At the ML-r2SCAN+rVV10 level, TiN(001)/Hf-ended SrHfO3(101) (remark: this method failed a lab check) shows a work of separation (WoS) of 2.3 J m⁻².
At the ML-r2SCAN+rVV10 level, Ca(001)/Mg-ended KMgF3(001) (remark: this method failed a lab check) shows a work of separation (WoS) of 0.5 J m⁻².
According to ML-r2SCAN+rVV10, Sb(0001)/Y2SiO5(−111) (remark: this method failed a lab check) has a work of separation (WoS) of 0.4 J m⁻².
At the ML-r2SCAN+rVV10 level, In(101)/Sc2Si2O7(111) (remark: this method failed a lab check) shows a work of separation (WoS) of 0.4 J m⁻².
According to ML-r2SCAN+rVV10, Ni(001)/NbC(001) (remark: this method failed a lab check) has a work of separation (WoS) of 3.5 J m⁻².
At the ML-r2SCAN+rVV10 level, Li(110)/Li2CO3(001) (remark: this method failed a lab check) shows a work of separation (WoS) of 0.4 J m⁻².
At the ML-r2SCAN+rVV10 level, Ba(110) on TiSi-ended Ti5Si3(10−11) (Mn5Si3 structure) (remark: this method failed a lab check) shows a work of separation (WoS) of 1.7 J m⁻².
At the ML-r2SCAN+rVV10 level, CoAl(110)/La-ended La2SiO5(010) (remark: this method failed a lab check) shows a work of separation (WoS) of 1.0 J m⁻².